Estimates, from a fitted model

For each compound: ML-estimated band gap [eV]; ML-estimated hardness [GPa]; ML-estimated bulk modulus [GPa]
Cr1.89Ga0.11O3 | 3.24, 22.6, 230
Rb₃Ta₂GeS₁₁ | 2.22, 1.57, 19
Nd₀.₉La₀.₁CrO₃ (neodymium lanthanum chromium oxide) | 3.07, 12.9, 190
Ba₀.₈Zn₀.₂O (barium zinc oxide) | 3.95, 4.60, 80
orthorhombic RbTmZnSe₃ (rubidium thulium zinc selenide) (Cmcm) | 2.54, 1.73, 29
NaTi₂B₃O₉ | 3.51, 7.9, 80
hexagonal Sr₄Si₃S₉Cl₂ (P6₃) | 3.67, 2.19, 40
Mn₀.₇₅Cu₂Sn₀.₂₅S₃ (manganese copper tin sulfide) | 0.97, 2.42, 75
Sr₃N₂ (tristrontium dinitride) | 0.99, 3.45, 61
RbLaTi2O6 | 3.42, 6.9, 120
Te0.95Bi0.05O2 | 3.23, 3.59, 49
monoclinic Cu₃NaPb₂O₆ (copper sodium lead oxide) (C2/c) | 1.29, 3.67, 63
Ge₂.₉₁Sn₀.₀₉N₄ | 3.13, 16.0, 180
KTmZnTe3 | 1.74, 1.39, 23
Tl₂NaCrF₆ (thallium sodium chromium fluoride) | 3.28, 1.94, 48
trigonal GdCu₀.₁Ag₀.₉ZnAs₂ (P-3m1) | 0.56, 2.94, 68